Rough figures, taken from calculations and perturbed at random.

Approximate r2SCAN (VASP, relaxed) | sample 7 of silicon contacted by amorphous Ti0.50Si0.50 with the Si atom at site 3 of plane 1 (adjacent to 4 Ti and 2 Si) replaced by C | change in electron Schottky barrier height | about -0.04 eV
Within the approximate r2SCAN (VASP, unrelaxed, cells: 4) approximation, the change in electron Schottky barrier height for P substituting for Si in plane 2 (site 2, 4 Si neighbors) at the a-Ni0.50Si0.50/Si interface, sample 2 takes the value about -0.7 eV.
The approximate HSE06 with spin–orbit coupling (Ansatz) functional places the change in electron Schottky barrier height for C-doped a-Ti0.62(Si,Ge)0.38/Si0.5Ge0.5 contact sample 1 (dopant on Si site 2, plane 4, coordination: 2 Ge + 2 Si) at about 0.11 eV.
For reference, the approximate HSE06 with spin–orbit coupling change in electron Schottky barrier height for the a-Ti0.50Si0.50/Si contact with Si-site P in the film (wide sample #7, site #23, neighbors 7 × Ti, 2 × Si) is about -0.1 eV.
Within approximate HSE06 with spin–orbit coupling, the change in electron Schottky barrier height for sample 7 of silicon contacted by amorphous Ti0.50Si0.50 with the Si atom at site 3 of plane 2 (adjacent to 1 Ti and 4 Si) replaced by Al comes to about 0.5 eV.
For reference, the approximate HSE06 (VASP, unrelaxed) change in electron Schottky barrier height for Al for Ge in plane 1 (site 4, with 3 Ti, 2 Ge and 1 Si as neighbours) at a contact of amorphous Ti0.50(Si,Ge)0.50 on Si0.5Ge0.5, sample 9 is about 0.41 eV.
Entry for Si0.5Ge0.5 contacted by amorphous Ti0.50(Si,Ge)0.50 (wide sample 10) with the Si atom at site 1 of plane 3 (first neighbours: 1 Ge, 3 Si) replaced by P: approximate r2SCAN (VASP, unrelaxed, cells: 2, k points: 2) change in electron Schottky barrier height = about -0.30 eV.
Using approximate HSE06 with spin–orbit coupling, we find that the change in electron Schottky barrier height for Sb_Si on the film side of the a-Ti0.50(Si,Ge)0.50/Si0.5Ge0.5 contact (wide sample 4, site 22, neighbors: 7 Ti + 1 Ge + 1 Si) is about -0.04 eV.
The change in electron Schottky barrier height that approximate r2SCAN (Ansatz, unrelaxed, k points: 2) assigns to sample 1 of the Si/amorphous Ti0.62Si0.38 junction with Si replaced by As at site 8 of the film (neighbour shell of 6 Ti and 2 Si) is about -0.04 eV.
Evaluating the change in electron Schottky barrier height for sample 4 of the Si/amorphous Ti0.50Si0.50 junction with Si replaced by Sn at site 2 of the film (neighbour shell of 5 Ti and 2 Si) with approximate r2SCAN (VASP, relaxed, force limit: 0.01, spin orbit: False) gives about 0.12 eV.
Estimated change in electron Schottky barrier height for the selenium dopant replacing silicon at site 5 of atomic plane 3 (coordinated by 4 Si) at the interface between silicon and amorphous Ti0.50Si0.50, wide sample 7 (approximate HSE06 with spin–orbit coupling): about -0.2 eV.
We report the approximate r2SCAN (Ansatz, unrelaxed) change in electron Schottky barrier height for Ga substituting for Si in plane 3 (site 3, 4 Si neighbors) at the a-Ni0.50Si0.50/Si interface, sample 4 as 0.28 eV.
Evaluating the change in electron Schottky barrier height for C replacing Si in atomic plane 1 of the interface between amorphous Ti0.50Si0.50 and Si (site 1, coordinated to 2 Ti and 3 Si, wide sample 1) with approximate r2SCAN (VASP, unrelaxed) gives about 0.00 eV.
